Estimates, from a fitted model

# ML-estimated band gap energy [eV]; ML-estimated Debye temperature θ_D [kelvin]; ML-estimated average volume per atom [Å³]
Ca₂As₀.₉₅Gd₀.₀₅I: 2.3 236 30.9
NaGeNSe: 2.8 295 19.37
SrTa₁.₅Nb₀.₅O₆: 3.6 417 13.18
ZnIn₄Sb₄O: 0.36 202 28.7
Al0.33In0.67As: 1.2 276 25.9
Te₀.₈S₀.₂: 0.67 153 31.2
CdIn₀.₉₄Bi₀.₀₆PS: 1.5 240 25.4
Cs₃SnBi₆F₂₃: 4.3 199 17.61
Bi₄S₄Cl₃F: 1.8 172 24.1
Na₂MgGe₃Te₈: 1.0 152 31.6
Pr(HoSe₂)₃: 1.5 230 25.7
Ba₂DyTaO₆: 4.4 422 15.15
Hf₀.₂Ti₀.₈Se₂: 0.09 224 22.2
Cs₂Cu₃(V₂O₇)₂: 1.8 286 15.37
K2PtSe2: 1.6 192 26.9
MgCd2Zn2Te5: 2.1 184 31.1